Machine-learning estimates, not calculations

ML-r2SCAN+rVV10 run on Pm-3m TiRu(100) on I4/m Ba2CaWO6(110) (remark: this method failed a lab check: work of separation) finished: separation work = 3.27 J m-2
ML-r2SCAN+rVV10 run on Fm-3m NaCl(110) on F-43m InSb(110) finished: separation work = 0.22 J m-2
ML-r2SCAN+rVV10 run on RuAl2(001)/InSb(111)A interface finished: separation work = 1.61 J m-2
ML-r2SCAN+rVV10 run on Cu3Ge(100)/TlSbTe2(0001) interface (remark: this method failed a lab check: work of separation) finished: separation work = 0.62 J m-2